Predictions of a model fitted to DFT for possibly hypothetical materials (not first-principles results):

A vacant oxygen site (VO) in Ba2BiSbO6 (space group R-3) (in the growth that favours it most) was studied in ML-r2SCAN with HSE06 band edges (remark: further charges may be stable), where its formation energy (E_F = E_g/2) equals 1.4 eV.